{"compound": "P4/mmm TiAl(110) on Fm-3m Rb2S(110), fit 2", "method": "ML-r²SCAN+rVV10", "interface dipole [eV]": 2.76}
{"compound": "rhombohedral SnSb2Te4(0001) covered by cubic PbSe(111)", "method": "ML-r²SCAN+rVV10", "shortest distance across [Å]": 3.48}
{"compound": "IrMg4Ba2Ge3", "space_group": "R-3m, No. 166", "method": "ML-r2SCAN", "unscreened plasma energy of free electrons [eV]": 3.08}
{"compound": "inverse perovskite Ti3InN(100) covered by zircon-type YVO4(100)", "method": "ML-r²SCAN+rVV10", "shortest distance across [Å]": 1.91}